Predictions of a model fitted to DFT for materials that may not exist (not first-principles results).

| crystal | space group | method | predicted hydrostatic deformation potential of the lowest direct gap (dE/d ln V) [eV] |
|---|---|---|---|
| ZnTiV(AsO4)3 | P63/m | ML-r2SCAN+U | 0.40 |
| Ta2SrSe6 | C2/m, No. 12 | ML-r2SCAN+rVV10 | 1.65 |
| C9H12N2O4 | P21, No. 4 | ML-r2SCAN+rVV10 | 1.12 |
| GaSb(SO4)2 | P21/m | ML-r2SCAN+U | -3.16 |